Learned estimates of DFT results (not simulated directly)

[ML-r²SCAN] SrCu2TiS4 (I222), at 300 K: lattice contribution to thermal conductivity in the isotopically pure limit = 0.9 W/mK
[ML-r²SCAN+rVV10] ZrH12WC13O7 (C222, no. 21): estimated band gap = 3.0 eV
[ML-r²SCAN] Ag4P3S4 (P-1, no. 2): conduction-band effective mass = 0.6 m₀
[ML-r²SCAN+rVV10 with HSE06 band edges] monoclinic MgGeO3 (11-1) on top of cubic Tl2PtCl6 (111): valence-band offset (MgGeO3 minus Tl2PtCl6) = -0.3 eV
[ML-r²SCAN] AcAgIn2Se5 (Cmc21, no. 36): conduction-band effective mass = 0.16 m₀
[ML-r²SCAN] Bi3Hf/a-HfO2 (remark: a learned potential made the glass): unrelaxed work of separation = 1.0 J/m²
[ML-r²SCAN with HSE06 band edges] AsOYZn (P4/nmm, no. 129), substitutional Li impurity at the Zn site (remark: further charges may be stable): (0/-1) charge transition level above the VBM = 0.0 eV
[ML-r²SCAN+rVV10] glassy As54Ge24Te22 (remark: a learned potential made the glass): energy of formation = 0.1 eV atom⁻¹
[ML-HSE] Na8O6Pt (R-3, no. 148), (10-10) surface, from the bulk band edges: E_vac − E_VBM = 3.3 eV
[ML-r²SCAN] Er2O6W (P2/c, no. 13), (11-1) surface (remark: 4f levels left out): E_vac − E_VBM = 6.7 eV
[ML-r²SCAN with HSE06's shift] glassy Se74Ge19Ti7 (remark: a learned potential made the glass; this method failed a lab check): estimated optical band gap (Tauc) = 1.7 eV
[ML-r²SCAN] amorphous Al39B31Sn30 oxide (remark: a learned potential made the glass): static dielectric constant ε0 = 9
[ML-r²SCAN] W2MgFe3 (R-3m): ħω_p = 2.4 eV
[ML-RPBE] CaLa (Cmcm, no. 63), (310) surface: RPBE adsorption energy of CO = -2.1 eV
[ML-r²SCAN+rVV10 with HSE06 band edges] chalcopyrite AuInTe2, vacant Te site, growth conditions most conducive to defect formation (remark: further charges may be stable): defect formation energy with EF halfway between the VBM and CBM = 1.7 eV
[ML-GGA-PBEsol] Ru21Si2B6 (Fm-3m): bulk elastic modulus = 316 GPa
[ML-r²SCAN+rVV10] beryllium diphosphide (I41/a, no. 88): hole mass = 0.5 m₀
[ML-r²SCAN] Al7Hf14Pd31SiZn7 (P-3m1, no. 164): ħω_p = 3.0 eV
[ML-r²SCAN] Al alloyed with Ru (T = 750 K): free energy of grain boundary segregation = -0.5 eV
[ML-r²SCAN+rVV10] Na2Y(O2)2 (Immm): estimated band gap = 0.3 eV
[ML-r²SCAN+rVV10 with HSE06 band edges] I-42d CdGeAs2(101) on P21 HfZrO4(001) [ferroelectric hafnia (100)]: valence-band offset (CdGeAs2 minus HfZrO4) = 3.7 eV
[ML-r²SCAN] zinc(II) carbonate (R-3c, no. 167) (remark: without LO-TO splitting): ω_max(Γ) = 1432 cm-1
[ML-r²SCAN+rVV10] Rb3Sc8Se12 (Pmm2): elastic shear modulus = 26 GPa
[ML-r²SCAN] InNi/a-HfO2 (remark: a learned potential made the glass): unrelaxed work of separation = 0.5 J/m²
[ML-r²SCAN] Ba3P4Sb2 (P21, no. 4): elastic shear modulus = 19 GPa
[ML-r²SCAN+rVV10] At4Rb3Tl (R-3m, no. 166), (01-18) surface: E_vac − E_VBM = 5.2 eV
[ML-r²SCAN] glassy Ta2O5-HfO2-SiO2 (44.9 mol% Ta2O5 and 8.7 mol% SiO2, balance HfO2) (remark: a learned potential made the glass): static dielectric constant ε0 = 17
[ML-r²SCAN] pentanickel tetraphosphide (P63mc, no. 186): bulk elastic modulus = 172 GPa
[ML-r²SCAN] crystalline TiMoN2/a-Al2O3 (remark: a learned potential made the glass; this method failed a lab check): effective work function (EWF) = 3.5 eV
[ML-r²SCAN with HSE06 band edges] Cu2HgSiSe2S2 (Fmm2), interstitial H, in the growth that favours it most (remark: further charges may be stable): defect formation energy with EF halfway between the VBM and CBM = 1.4 eV
[ML-r²SCAN] BGa2N3 (P21, no. 4): estimated band gap = 3.0 eV
[ML-r²SCAN+U] AsO13P2V3 (Cc, no. 9): hole mass = 13 m₀